amorphous Mg0.7La0.3O1.15 on Ge / ML-r2SCAN with hybrid band edges (remark: a learned potential made the glass; this method failed a lab check) / conduction band discontinuity (Mg0.7La0.3O1.15 relative to Ge): 2.64 eV
interface of SrZrO3 with SrZr0.25Ti0.75O3 on a (001) LaGa0.5Sc0.5O3 substrate / an ML model of a dielectric-dependent hybrid with spin–orbit coupling (remark: this method failed a lab check) / ΔEv (SrZrO3 relative to SrZr0.25Ti0.75O3): -0.50 eV
MgV2O6 in C2/m, Cl on O's site / ML-HSE06 (remark: further charges may be stable) / ε(1+/0) − Ev: 2.32 eV
rhombohedral C3IrZn4 in R-3m / ML-r2SCAN / predicted energy gap: 0.00 eV
hexagonal PPt2 in P-62m / ML-r2SCAN / formation energy: -0.26 eV/atom
trigonal B2F8InMn in P-3m1 / ML-r2SCAN+U and HSE06 / static εr: 8.8
orthorhombic NPb3Si in Cmcm / ML-HSE06 / predicted energy gap: 0.00 eV
K2Ba3Mg2H12 in R-3m / ML-HSE06 / predicted energy gap: 3.20 eV